Surrogate-model predictions

tetragonal WSi2(101) covered by tetragonal SrGa4(101) by estimated r²SCAN+rVV10 -> work of separation W_sep 2.3 J/m^2
monoclinic Cu2GeS3(010) covered by cubic VN(100) by estimated r²SCAN+rVV10 (remark: this method failed a lab check: work of separation) -> work of separation W_sep 1 J/m^2
Pm-3m LaCd(100) on Fm-3m TaN(100) by estimated r²SCAN+rVV10 -> work of separation W_sep 1.9 J/m^2
W(111) (Pm-3n) covered by cubic LaH2(111) by estimated r²SCAN+rVV10 -> work of separation W_sep 3.2 J/m^2
Re(0001) on top of VB(101) (CrB type) by estimated r²SCAN+rVV10 (remark: this method has passed no lab check, and failed one on pairs that react) -> work of separation W_sep 4.8 J/m^2
orthorhombic Ag2SeO4(011) covered by cubic ZnGa2O4(110) by estimated r²SCAN+rVV10 -> work of separation W_sep 1.3 J/m^2
orthorhombic YGe3(001) covered by cubic SrMg(111) by estimated r²SCAN+rVV10 -> work of separation W_sep 1.7 J/m^2
monoclinic Pd5B2(100) covered by cubic NbIr3(111) by estimated r²SCAN+rVV10 -> work of separation W_sep 4.3 J/m^2